Surrogate-model predictions

formula, theory, remark, work per unit area to separate the interface into two free surfaces [J/m2]
Ir(100) on SrTa₂O₆(001), ML-predicted r2SCAN+rVV10, this method failed a lab check: work of separation, 1.46